Surrogate-model predictions

According to ML-predicted r2SCAN, Co migration by the interstitial mechanism in SiC (space group P63mc) (4H, charge +3) has a long-range migration barrier of 3.14 eV.
At the surrogate r2SCAN level, Ca on Si moving with a neighbouring V_Si in CoSi2 (fluorite-type) shows a rate-limiting migration barrier of 2.29 eV.
At the ML-HSE06 level, W_i with charge 0 in bixbyite Y2O3 shows a migration barrier of 1.86 eV.
According to surrogate r2SCAN, mobile interstitial Pt carrying total charge +2 in Si3N4 (β-phase) has a long-range migration barrier of 0.71 eV.
According to ML-estimated r2SCAN, the Sc_Ga-V_Ga pair in charge state -1 in GaSb (space group F-43m) (zinc-blende) has a migration energy of 1.81 eV.
At the ML-predicted r2SCAN level, the 0 state of N in interstitial configuration in CaF2 (space group Fm-3m) (fluorite-type) shows a hopping barrier for long-range diffusion of 0.69 eV.
According to ML-r2SCAN, Ru_int with charge +1 in ZnO (wurtzite) has a long-range migration barrier of 0.82 eV.
At the ML-HSE06 level, Si on interstitial sites in the -2 charge state in Al2O3 (corundum) shows a migration barrier of 1.86 eV.
According to estimated HSE06, the Fe_In–V_In complex carrying total charge -2 in bixbyite In2O3 has a migration barrier of 2.1 eV.
At the estimated HSE06 level, mobile interstitial Cd, q = +2 in GeO2 (α-quartz) shows a diffusion barrier of 0.27 eV.
According to estimated HSE06, mobile interstitial Sn [+2] in AlAs (space group F-43m) (zinc-blende) has a migration energy of 1.45 eV.
According to ML-estimated HSE06, La in interstitial configuration in charge state +3 in ZrSiO4 (space group I41/amd) (zircon-type) has a migration barrier of 1.38 eV.
At the ML-HSE06 level, Co in interstitial configuration carrying total charge +1 in ZnS (zinc-blende) shows a long-range migration barrier of 0.62 eV.
At the ML-HSE06 level, I in interstitial configuration carrying total charge -1 in Sc2O3 (bixbyite) shows a migration enthalpy of 1.69 eV.
According to ML-r2SCAN, interstitially diffusing Sb in the +3 charge state in Y3Al5O12 (garnet) has an energy barrier for diffusion (excluding formation) of 1.37 eV.
According to estimated r2SCAN, C in interstitial configuration, q = 0 in ZnTe (zinc-blende) has a rate-limiting migration barrier of 0.71 eV.
According to estimated r2SCAN, Zn_Si–V_Si pair in NiSi (orthorhombic) has a rate-limiting migration barrier of 1.78 eV.
According to ML-r2SCAN, Ag_Ge bound to a nearest-neighbour Ge vacancy in charge state +1 in Ge (diamond-cubic) has an energy barrier for diffusion (excluding formation) of 0.95 eV.
At the surrogate r2SCAN level, the Au interstitial, q = +1 in LiTaO3 (space group R3c) (rhombohedral) shows a diffusion barrier of 1.11 eV.
At the ML-estimated HSE06 level, mobile interstitial F, q = +1 in CdTe (zinc-blende) shows a diffusion barrier of 1.13 eV.
According to surrogate r2SCAN, B(N) diffusing via V(N) in TaN (WC-type) has a rate-limiting migration barrier of 4.56 eV.
At the ML-predicted r2SCAN level, Ga_int in charge state -1 in MgO (space group Fm-3m) (rock-salt) shows a diffusion barrier of 0.83 eV.
According to surrogate HSE06, Pd on interstitial sites in the +1 charge state in GaN (space group P63mc) (wurtzite) has an energy barrier for diffusion (excluding formation) of 0.68 eV.
At the estimated HSE06 level, migration of interstitial zirconium in TiO2 (space group I41/amd) (anatase, charge +2) shows a kinetic barrier to long-range diffusion of 1.43 eV.
At the surrogate HSE06 hybrid DFT level, interstitial vanadium diffusion in monoclinic hafnium oxide (HfO$_{2}$) (space group P2$_{1}$/c) (monoclinic, q=+2) shows a migration barrier of 2.91 eV.
At the ML-HSE06 level, Ta_i with charge +1 in Si2N2O (space group Cmc21) (orthorhombic) shows a migration energy of 0.99 eV.
At the ML-estimated HSE06 level, Be_i, q = 0 in bulk hexagonal BN shows a diffusion barrier of 0.28 eV.
At the estimated r2SCAN level, Re_Ti–V_Ti pair in TiSi2 (space group Fddd) (C54) shows an activation energy for migration of 4.87 eV.
According to ML-HSE06, Cr on interstitial sites [+1] in LaAlO3 (space group R-3c) (rhombohedral) has a diffusion barrier of 1.87 eV.
At the ML-predicted r2SCAN level, the interstitial Ge atom carrying total charge +4 in SiO2 (space group P3221) (α-quartz) shows a migration barrier of 0.76 eV.
According to surrogate HSE06, Si_int carrying total charge +2 in La2O3 (space group P-3m1) (hexagonal) has a long-range migration barrier of 1.64 eV.
At the ML-r2SCAN level, the interstitial Pt atom in the +1 charge state in InGaAs2 (space group P-4m2) (ordered zinc-blende) shows a migration barrier of 0.53 eV.